Properties predicted by machine learning for real and hypothetical materials (not first-principles results).

Q: What does ML-r²SCAN+rVV10 give for the hexagonal strontium(10-10)/rhombohedral Ca$_2$AsI(10-14) interface (remark: this method failed a lab check)?
A: The work of separation is 0.60 J/m².

Task: estimate the ML-r²SCAN+rVV10 result for the (010) surface of KAsS2 (C2/c).
Answer: surface energy 0.23 J/m²

Task: estimate the ML-r²SCAN result for Au in Cu at 650 K.
Answer: free energy of segregation to grain boundaries -0.33 eV

Task: estimate the ML-r²SCAN result for Hf3 In15 Mg8 Ni22 Sn10 (Amm2, orthorhombic).
Answer: estimated band gap 0.00 eV

Q: What does ML-r²SCAN give for melt-quenched amorphous Zn$_{0.78}$Sn$_{0.17}$Ge$_{0.05}$O$_x$ (remark: a learned potential made the glass)?
A: The static dielectric constant is 13.3.

Task: estimate the ML model of a learned potential result for amorphous Ge13Te87.
Answer: density 5.55 g/cm³

Q: What does ML-r²SCAN give for an Al1 Sc1(310) slab (Pm-3m, cubic)?
A: The work function is 3.57 eV.

Q: What does ML-r²SCAN give for O9 P2 S2 (Cc, monoclinic)?
A: The bulk modulus is 30.7 GPa.

Task: estimate the ML-r²SCAN+rVV10 result for the cubic lithium chloride (100)/tantalum nitride (11-20) [P-6m2] interface (remark: this method failed a lab check).
Answer: work of separation 1.08 J/m²

Q: What does ML-r²SCAN+rVV10 give for melt-quenched amorphous Zr$_{0.36}$Y$_{0.32}$Hf$_{0.32}$O$_x$ (remark: a learned potential made the glass)?
A: The formation energy is -3.77 eV/atom.

Q: What does ML-r²SCAN give for O12 Tl3 Y5 (Cmmm, orthorhombic)?
A: The bulk modulus is 137 GPa.

Task: estimate the ML-r²SCAN result for melt-quenched amorphous silicon titanium aluminum oxynitride (Si$_{0.59}$Ti$_{0.28}$Al$_{0.13}$O$_{1.313}$N$_{0.415}$) (remark: a learned potential made the glass).
Answer: formation energy -2.46 eV/atom

Task: estimate the ML model of a learned potential result for melt-quenched amorphous S$_{0.54}$Sb$_{0.26}$Ge$_{0.2}$.
Answer: density 3.77 g/cm³

Task: estimate the ML-r²SCAN result for F4 O1 Ru1 Zn1 (P-1, triclinic).
Answer: formation energy -1.97 eV per atom

Task: estimate the ML-r²SCAN+rVV10 result for the orthorhombic antimony trisulfide (100)/tetragonal copper gallium telluride (110) interface (remark: this method failed a lab check).
Answer: work of separation 0.28 J/m²

Task: estimate the ML-BEEF-vdW, on RPBE's structures result for an As4 Bi2 S15 Si3(310) slab (Cmc2$_1$, orthorhombic).
Answer: adsorption energy of S by BEEF-vdW 0.36 eV

Q: What does ML-r²SCAN with HSE06 band edges give for lanthanum monoselenide/aluminum arsenide (110) (remark: this method failed a lab check)?
A: The electron barrier is 1.01 eV.

Task: estimate the ML-HSE06 result for SrTa2Al2Mo2W2O21 (Cm).
Answer: estimated band gap 4.10 eV

Task: estimate the ML-r²SCAN+rVV10 result for Al18CrSi8Se3S8 (P1).
Answer: estimated band gap 0.52 eV

Task: estimate the ML-r²SCAN result for Cu1 In4 Pt5 (P4/mmm, tetragonal).
Answer: plasma frequency 6.73 eV

Q: What does ML-r²SCAN give for Rh1 Sn4 Zn1 (I4/mcm, tetragonal)?
A: The plasma frequency is 4.25 eV.

Q: What does ML-r²SCAN+rVV10 give for amorphous Si51Mg28Co21 oxide (remark: a learned potential made the glass)?
A: The formation energy is -2.78 eV/atom.

Task: estimate the ML-r²SCAN result for Hg5 Pt3 Rh1 (I4mm, tetragonal).
Answer: bulk modulus 127 GPa

Q: What does ML-r²SCAN and r²SCAN+rVV10 give for Ge1 S3 (P2$_1$/m, monoclinic)?
A: The electronic permittivity is 7.63.

Task: estimate the ML-r²SCAN result for Al1 Ca1 Pd2 (P4/mmm, tetragonal).
Answer: estimated band gap 0.00 eV

Q: What does ML-r²SCAN with HSE06 band edges give for HfZn$_2$/germanium(001) (remark: this method failed a lab check)?
A: The electron barrier is 0.45 eV.

Task: estimate the ML-r²SCAN+rVV10 with HSE06 band edges result for trigonal erbium oxyselenide (0001)/rhombohedral alumina(0001) (remark: 4f levels left out).
Answer: valence offset (film less substrate) 2.87 eV

Q: What does ML-r²SCAN give for Ge2 Hf6 Rh3 Ti3 (Cmcm, orthorhombic)?
A: The shear modulus is 64 GPa.

Q: What does ML-r²SCAN give for the Bi impurity in Ni at T = 400 K?
A: The free energy of segregation to grain boundaries is -1.16 eV.

Q: What does ML-r²SCAN give for melt-quenched amorphous Si$_{0.52}$Zn$_{0.35}$Hf$_{0.13}$O$_x$ (remark: a learned potential made the glass)?
A: The static dielectric constant is 7.9.

Task: estimate the ML-r²SCAN with HSE06 band edges result for a Hf-on-Si antisite defect (Hf$_\text{Si}$) in Hf1 O9 Si3 Sn1 (P-6c2, hexagonal) (in the growth that favours it most) (remark: further charges may be stable).
Answer: formation energy with Fermi level in mid gap 1.61 eV

Task: estimate the ML-r²SCAN+rVV10 result for C10H6ZnN4O4 (C2/m).
Answer: hole mass 7.5 m_e